Compound & Space group & Functional & Shear modulus [GPa] \\
\hline
Sc2CoRu3Ge4 & P-4m2 & ML-r²SCAN & 56 \\